cubic HfV2O7 (Pa-3, cubic) | ML-r2SCAN | static dielectric constant ε0 14.7
Ca4Ti3O10 (I4/mmm) | ML-r2SCAN | static dielectric constant ε0 185
NaBeAs (P6_3/mmc, hexagonal) | ML-r2SCAN | static dielectric constant ε0 11.2
BaAgCuSe2 (Cmme, orthorhombic) | ML-r2SCAN and r2SCAN+rVV10 | static dielectric constant ε0 15.8